Surrogate-model predictions

estimated r2SCAN+rVV10 run on orthorhombic platinum silicide (101)/tetragonal Ta₃B₂(100) interface finished: interface separation energy = 3.92 J/m2
estimated r2SCAN+rVV10 run on cubic copper niobium sulfide (110)/cubic ScPtSb(110) interface finished: interface separation energy = 1.16 J/m2
estimated r2SCAN+rVV10 run on cubic yttrium phosphide (100)/trigonal titanium disulfide (0001) interface (remark: this method failed a lab check: work of separation) finished: interface separation energy = 0.7 J/m2
estimated r2SCAN+rVV10 run on Pmn21 AgCd2GaS4(100) on P42/mnm CoF2(100) finished: interface separation energy = 0.57 J/m2